compound  space group  theory  remark  result
Ba0.5Ca0.5Zr0.75Sn0.25O3/PbSnO3 on LaScO3(001)  -  an ML model of a dielectric-dependent hybrid + SOC  this method failed a lab check  conduction band offset of PbSnO3 with respect to Ba0.5Ca0.5Zr0.75Sn0.25O3 -1.94 eV
In4Ge4Te5Se5  Pccn  ML-r²SCAN  -  G-modulus 11.0 GPa
ZrTaIr2SnSb  P-4m2  ML-HSE06, on the structure from r2SCAN  -  ε∞ (HSE06) 14.8
amorphous Ge59Si22Ni19 oxide  -  ML-r²SCAN  a learned potential made the glass  static k value 6.02
Hf8Zr3Zn8As12N8  P-1  ML-r²SCAN  -  static relative permittivity 33.6
rhodium containing dissolved lithium at 500 kelvin  -  ML-r²SCAN  -  Gibbs free energy of grain boundary segregation -0.29 eV
Na2W2O7 (sodium ditungstate)  C2  ML-r2SCANh  -  static relative permittivity 14.1
amorphous Si76H24 at 2.258 g/cm³  -  ML-r²SCAN  a learned potential made the glass  static k value 14.5